README: all listed values are machine-learned estimates of what the stated method would give and should not be cited as calculations or measurements. Some random noise has been added.

Here the binding energy E$_b$ (isolated defects minus complex) for neutral defects for the Si$_{\mathrm{Zn}}$–Sb$_{\mathrm{Se}}$ complex in zinc monoselenide is given by surrogate hybrid DFT (HSE06) as about 2.93 eV.
This section concerns the Li(110)/Nb-terminated NbB$_{2}$(0001) junction incorporating an amount of S equivalent to 0.20 ML (remark: this method has passed no lab check, and failed one on pairs that react), whose separation energy per unit area (after relaxation, impurity kept on the side that minimizes the energy) in surrogate r²SCAN+rVV10 is 2.3 J m⁻².
Applied to an interstitial Nb atom at the junction of EuSi$_{2}$ and Si(110) (remark: an idealized interface), surrogate DFT (r2SCAN) gives the interface segregation energy as -3.4 eV.
With surrogate DFT (r2SCAN), the dopant segregation energy (best interface site relative to the semiconductor interior, negative if the interface is preferred) for Mg on the Si sublattice sitting between the Ta$_{0.9}$Nb$_{0.1}$O$_{2.5}$ film and the Si(100) surface (remark: an idealized interface; a learned potential made the glass) is about -2.0 eV.
For Pt on Si's site next to Sb on Si's site in zinc-blende SiGe (F-43m, an ordered alloy), we find the surrogate hybrid DFT (HSE06) complex binding energy (neutral pair from neutral constituents, energy released on pairing) to be 1.56 eV.
Density functional theory with surrogate DFT (r2SCAN) puts the best-site segregation energy for a substitutional Sn atom where Ga meets Si(111) (remark: an idealized interface) at 0.1 eV.
Surrogate hybrid DFT (HSE06) predicts the binding energy Eb for neutral defects (positive = bound) for a nearest-neighbor Cu_i–Li_i pair in Si (elemental silicon) to be about 0.80 eV.
Q: What is the surrogate r²SCAN+rVV10 work of separation after relaxation for Ni(111) on LaOBr(001) with B impurities at 1.2e15 cm⁻² between them (remark: this method failed a lab check: a work of adhesion's change between two substrates)? A: 0.4 J m⁻².
Next is a vacancy of Si next to interstitial Mn in zinc-blende SiGe (F-43m, an ordered alloy), where surrogate hybrid DFT (HSE06) puts the association energy (neutral defects, positive if bound) at 3.1 eV.
Evaluating the binding energy (positive if they attract) (between neutral defects) for a Na interstitial paired with H incorporated on the O sublattice in tetragonal tin monoxide with surrogate hybrid DFT (HSE06) gives 0.6 eV.
